According to ML-r2SCAN + SOC, monoclinic Ba2Y2O5 (space group No. 12) has an energy separation of the spin-split conduction bands of 0 meV.